Estimated by a model fitted to DFT

Q: What does ML-HSE06 give for Be at a site normally held by Si and one Pt atom in place of a host Si atom on neighbouring sites in silicon?
A: The binding energy of the -1 complex is 1.23 eV.

Task: estimate the ML-HSE06 result for a nearest-neighbor pair of an extra, interstitial C atom and substitutional Te on the O sublattice in cubic Y2O3 [Ia-3].
Answer: binding energy (positive if they attract) (Te_O(0) + C_i(-1) → Te_O–C_i(-1)) 0.62 eV